ML estimates for real and hypothetical materials

Crystal  Symmetry  Case  Method  Remark  Result
Hf6PtBi  Pm-3  Pt_Bi + Bi_Pt antisite pair, charge: 0  ML-r2SCAN  -  formation energy of a pair of neighbouring anti-site defects 0.9 eV
InMg3  Fm-3m  In and Mg on each other's sites, charge: 0  ML-r2SCAN  -  formation energy of a pair of neighbouring anti-site defects 0.4 eV
amorphous Fe68P12W13Te7  -  -  ML-r2SCAN  a learned potential made the glass  formation energy 0.1 eV atom⁻¹
Ir2FeB  P63/mmc  (10-11) surface  ML-r2SCAN  -  work function Φ 4.9 eV
ZrNi2Si2 on GaP(001)  -  -  ML-r²SCAN with HSE06 band edges  this method failed a lab check  n-type barrier height 1.2 eV
Cu2SiO4  Cmc21  -  ML-r2SCAN  -  electron effective mass m* 9 m0
Fe63Ta6B31 metallic glass  -  -  ML-r2SCAN  a learned potential made the glass; the modulus is about 15% above a fully relaxed glass's  elastic modulus 206 GPa
Au2HgAs2  C2/m  -  ML-r2SCAN  -  bulk resistivity at room temperature 34 uOhm cm
NaVWO6  Cm  -  ML-r2SCAN  -  hole effective mass mh* 4 m0
TlCsTe  Pnma  V_Tl  ML-r²SCAN+rVV10 with HSE06 band edges  further charges may be stable  (-1/0) CTL above the VBM 0.3 eV
Ag2MgGeSe2S2  C2  -  ML-r²SCAN+rVV10  -  predicted energy gap 1.1 eV
NaY2LuP2S10  P-1  -  ML-r²SCAN+rVV10  -  rigidity modulus 15 GPa
interface between largely disordered BeIr and amorphous alumina  -  -  ML-r2SCAN  a learned potential made the glass  unrelaxed work of separation 2.7 J m-2
largely disordered Co3Ti on amorphous Al2O3  -  -  ML-r2SCAN  a learned potential made the glass; this method failed a lab check  WF_eff 4.2 eV
Ag2ZnSnTe2S2  P1  temperature: 300  ML-r²SCAN+rVV10  -  direction-averaged phonon thermal conductivity of the isotopically pure crystal at 300 K from the Boltzmann transport equation with r2SCAN 0.8 W/(m K)
amorphous Ti0.7Fe0.3O1.85 on top of 4H-SiC  -  -  ML-r²SCAN with hybrid band edges  a learned potential made the glass; this method failed a lab check  ΔEc (Ti0.7Fe0.3O1.85 relative to 4H-SiC) -0.3 eV
amorphous SiO2/HfO2 gate stack with 75% Ag–25% Nb oxide dipole layer  -  -  ML-r2SCAN  a learned potential made the glass; this method failed a lab check; the HfO2 is largely crystalline  Vth shift -0.86 V
a-Ga12Te37S51  -  -  ML-r²SCAN+D3  a learned potential made the glass  predicted energy gap excluding band tails 1.1 eV
a-Ge13Sb27Se60  -  -  ML-r²SCAN+rVV10  a learned potential made the glass  elastic modulus 18 GPa
YMg11Al2CuMo  P-1  -  ML-r2SCAN  -  E_form 0.0 eV atom⁻¹
Sr2NiSbN  P4/mmm  -  ML-r2SCAN  -  plasma frequency ωp 4.2 eV
Mg2GaTaO6  I4/m  Se_Ta  ML-r²SCAN with HSE06 band edges  further charges may be stable  (-1/0) CTL above the VBM 3.1 eV
InP0.6875Sb0.3125/In0.5Al0.25Ga0.25As0.5625Sb0.4375 on InP(001)  -  -  ML-HSE06 + spin-orbit coupling  this method failed a lab check  valence band discontinuity ΔEv (positive if higher in InP0.6875Sb0.3125) -0.1 eV
orthorhombic tin monosulfide (100) grown on tetragonal zirconium germanate (001)  -  -  ML-r²SCAN+rVV10  this method failed a lab check  work of separation W_sep 0.4 J m-2
Ba2La(BO3)2Cl  P21/m  -  ML-r2SCAN  -  electron effective mass m* 1.8 m0
BeZnS2  P-4m2  S_Zn  ML-r²SCAN with HSE06 band edges  further charges may be stable  (-1/0) CTL above the VBM 2.1 eV
Mg2Ti3O8  P63mc  C on O's site, in the growth that favours it most  ML-r²SCAN with HSE06 band edges  further charges may be stable  defect formation energy at mid-gap 1.8 eV
orthorhombic AlGaN2 (110) [wurtzite (10-10)] grown on hexagonal tungsten diselenide (0001)  -  -  ML-r²SCAN+rVV10  this method failed a lab check  work of separation W_sep 0.4 J m-2
TiCu3P2  R-3m  (01-15) face  ML-r2SCAN  -  work function Φ 4.6 eV
FeSc24Se23S24  P1  Zn_Sc  ML-HSE06  further charges may be stable  (0/+1) CTL above the VBM 0.3 eV
palladium (100)/monolayer germanium monosulfide  -  -  ML-r²SCAN+rVV10  -  unrelaxed work of separation W_sep 3.0 J m-2
ordered Mg0.2Cd0.8Te  R3m  -  ML-r²SCAN+rVV10  without LO-TO splitting  highest optical phonon frequency at Γ 267 cm⁻¹